Rough figures, taken from calculations and perturbed at random.

The value we adopt for the approximate HSE06 Eb (neutral pair from neutral constituents, positive if bound) of a Mg-on-Si substitution complexed with a Zr-on-Si substitution (Mg_Si–Zr_Si) in quartz (O₂Si) (P3₂21, No. 154) (remark: Mg_Si–Zr_Si(0) has rearranged away from the named sites; the host may rearrange around Mg_Si–Zr_Si(0); the host may rearrange around Mg_Si(0)) is 2.0 eV.
If you need the rigid work of separation for the amorphous HfO₂/crystalline MoZrC₂ interface (remark: a learned potential made the glass), approximate r2SCAN gives about 1.71 J m-2.
Approximate r2SCAN puts the relative energy (Ge-site substitution in the 6th Si₀.₇₅Ge₀.₂₅ atomic layer vs. main interfacial site) for As in place of Ge or Si at the interface of Si on Si0.75Ge0.25(001) (1.66×10¹⁴ per cm²) (remark: the alloy is an ordered stand-in) at 0.01 eV.
Evaluating the metastable ε(+1/0) − Ev for a Hf-on-Si substitution complexed with a P-on-Si substitution (Hf_Si–P_Si) in beta-N₄Si₃ with approximate HSE06 gives 3.80 eV.
For the ε(+3/+2) − Ev for antisite Si on the N sublattice complexed with the N vacancy (Si_N–V_N) in β-N₄Si₃, the approximate PBE0 value is about 0.23 eV.
If approximate r2SCAN is used for the amorphous HfO₂/Ta₃Ru interface (remark: a learned potential made the glass), the resulting rigid work of separation is 3.42 J m-2.
Approximate r2SCAN puts the conduction-band edge of AlAs above that of GaAs for the interface between AlAs and the GaAs(001) substrate at 0.32 eV.
When a N-on-O substitution complexed with a S-on-O substitution (N_O–S_O) in low quartz (O₂Si) (remark: the host may rearrange around N_O–S_O(+3); N_O–S_O(+3) may not be converged; S_O(+2) may not be converged; the host may rearrange around S_O(+2)) is treated with approximate PBE0, the Eb (N_O⁺¹ + S_O⁺² -> (N_O–S_O)⁺³, positive if bound) is 1.50 eV.
According to approximate HSE06, the Eb (Fermi energy at the conduction band edge, positive if bound) for Si on Ga's site next to Zn on Ga's site in CuAu-I ordered InGaAs2 (P-4m2, an ordered alloy) equals about 0.4 eV.
The approximate HSE06 result for the Eb (neutral pair from neutral constituents, positive if bound) of an Al-on-Zn substitution complexed with the Zn vacancy (Al_Zn–V_Zn) in zinc-blende SeZn (F-43m, No. 216) is about 2.2 eV.
At the approximate HSE06 level, the Eb (neutral pair from neutral constituents, positive if bound) for a F-on-O substitution complexed with a N-on-O substitution (F_O–N_O) in MgO (Fm-3m, No. 225) is about 4.5 eV.
Turning to Be on B's site next to O on N's site in h-BN (P63/mmc) (remark: at or just beyond a band edge in HSE06), the approximate HSE06 Ec − ε(0/−1) amounts to -0.37 eV.
The approximate r2SCAN+rVV10 with HSE06 band edges number for the p-type Schottky barrier of the fcc Al (100)/rock-salt MgO (100) contact (remark: this method failed a lab check: a barrier's change between two metals on one substrate) is 3.3 eV.
The Eb (Hf_Ga⁺¹ + Oᵢ⁰ -> (Hf_Ga–Oᵢ)⁺¹, positive if bound) obtained with approximate HSE06 for Hf on Ga's site next to interstitial O in β-Ga2O3 (C2/m) is 0.33 eV.
The approximate r2SCAN (VASP, relaxed) prediction for the change in electron barrier height (ΔΦB,n) of As for Si in plane 3 (site 1, with 2 Ge and 2 Si as neighbours) at a contact of amorphous Ti0.50(Si,Ge)0.50 on Si0.5Ge0.5, sample 9 is -0.5 eV.
Note that the approximate HSE06 Eb (neutral pair from neutral constituents, positive if bound) for H at an interstitial site complexed with N at an interstitial site (Hᵢ–Nᵢ) in m-HfO₂ (remark: H_i–N_i can rearrange into a lower defect; N_i can rearrange into a lower defect) is about 3.97 eV.
